Key facts about Cu$_{2}$B$_{2}$O$_{5}$
• ML-estimated work function: 5.63 eV
Key facts about K9Mg2Co7
• ML-estimated work function: 1.99 eV